Machine-learning estimates, not calculations

Within estimated r2SCAN+rVV10, orthorhombic NiFe2O4(100) [spinel (110)]/rhombohedral CuAlO2(01-12) is found to have a work of separation of 1.37 J/m^2.
Within estimated r2SCAN+rVV10, Pm-3m BaZrO3(100) on Pmmm KAuO2(010) is found to have a work of separation of 0.54 J/m^2.
Within estimated r2SCAN+rVV10, cubic LiTl(100)/tetragonal BaWO4(112) (remark: this method failed a lab check: work of separation) is found to have a work of separation of 0.92 J/m^2.
Within estimated r2SCAN+rVV10, cubic HfMo2(100)/trigonal BaMg2As2(0001) (remark: this method failed a lab check: work of separation) is found to have a work of separation of 2.24 J/m^2.
Within estimated r2SCAN+rVV10, orthorhombic Nd2S3(101)/orthorhombic Bi2Al4O9(010) is found to have a work of separation of 0.48 J/m^2.
orthorhombic YCuS2(100)/tetragonal Sr2TiO4(001) was studied in estimated r2SCAN+rVV10, where its work of separation equals 0.51 J/m^2.
Within estimated r2SCAN+rVV10, tetragonal Ba2CaWO6(110)/cubic BaSnO3(110) is found to have a work of separation of 1.09 J/m^2.
Within estimated r2SCAN+rVV10, Fd-3m MgCu2(100) on Fddd InOF(011) (remark: this method failed a lab check: work of separation) is found to have a work of separation of 2.07 J/m^2.
cubic CoAl(110)/cubic PrCd(100) was studied in estimated r2SCAN+rVV10, where its work of separation equals 2.73 J/m^2.
Within estimated r2SCAN+rVV10, tetragonal CuInS2(110)/cubic KMgF3(110) is found to have a work of separation of 0.82 J/m^2.
orthorhombic Cr3C2(100)/tetragonal AlInP2(001) [zincblende (100)] was studied in estimated r2SCAN+rVV10 (remark: this method failed a lab check: work of separation), where its work of separation equals 2.77 J/m^2.
Fd-3m LaRu2(100) on Pm-3m HoTl(110) was studied in estimated r2SCAN+rVV10, where its work of separation equals 2.86 J/m^2.
Within estimated r2SCAN+rVV10, cubic Na(100)/rhombohedral GeTe(11-20) (remark: this method failed a lab check: work of separation) is found to have a work of separation of 0.91 J/m^2.
orthorhombic Cr3C2(001)/cubic CeO2(111) was studied in estimated r2SCAN+rVV10 (remark: this method failed a lab check: work of separation), where its work of separation equals 2.79 J/m^2.
cubic Ra(100)/cubic Rb2O(110) was studied in estimated r2SCAN+rVV10 (remark: this method failed a lab check: work of separation), where its work of separation equals 0.66 J/m^2.
Within estimated r2SCAN+rVV10, cubic C(110)/rhombohedral ZnTiO3(10-14) is found to have a work of separation of 1.42 J/m^2.